## ScAl (space group Cmcm), Al and Sc on each other's sites, charge: 0
ML-r²SCAN results
formation energy of a pair of neighbouring anti-site defects: 2.4 eV

## tetragonal AlCd2AgSe4 (space group I-42m, No. 121), silver–cadmium anti-site defect pair, charge: 0
ML-r²SCAN+rVV10 results
formation energy of a pair of neighbouring anti-site defects: 0.3 eV

## orthorhombic Al2Sr3Si2 (space group Immm, No. 71), aluminum–silicon anti-site defect pair, charge: 0
ML-r²SCAN results
formation energy of a pair of neighbouring anti-site defects: 0.5 eV

## monoclinic Cr2Cu3O8 (space group Cm, No. 8), chromium–copper anti-site defect pair, charge: 0
ML-r²SCAN+U results
formation energy of a pair of neighbouring anti-site defects: 1.4 eV

## Y9In4Ni21Pd2 (space group P21/m), Pd and Y on each other's sites, charge: 0
ML-r²SCAN results
formation energy of a pair of neighbouring anti-site defects: 1.6 eV

## BaSi2O5 (space group P-1), Ba and Si on each other's sites, charge: 0
ML-r²SCAN results
formation energy of a pair of neighbouring anti-site defects: 6.7 eV

## tetragonal In5RbTe8 (space group I-4m2, No. 119), indium–rubidium anti-site defect pair, charge: 0
ML-r²SCAN+rVV10 results
formation energy of a pair of neighbouring anti-site defects: 2.2 eV

## tetragonal PdRh2Fe3 (space group P4/mmm, No. 123), iron–rhodium anti-site defect pair, charge: 0
ML-r²SCAN results
formation energy of a pair of neighbouring anti-site defects: 0.2 eV

## Li3Cu3Ag2S4 (space group Ibam), S and Ag on each other's sites, charge: 0
ML-r²SCAN results
formation energy of a pair of neighbouring anti-site defects: 2.7 eV

## VRh2 (space group Pnma), Rh and V on each other's sites, charge: 0
ML-r²SCAN results
formation energy of a pair of neighbouring anti-site defects: 1.2 eV

## monoclinic NbYBa2O6 (space group C2/m, No. 12), barium–yttrium anti-site defect pair, charge: 0
ML-r²SCAN results
formation energy of a pair of neighbouring anti-site defects: 3.2 eV

## Zr2SnGa (space group Fm-3m), Zr and Sn on each other's sites, charge: 0
ML-r²SCAN results
formation energy of a pair of neighbouring anti-site defects: 1.3 eV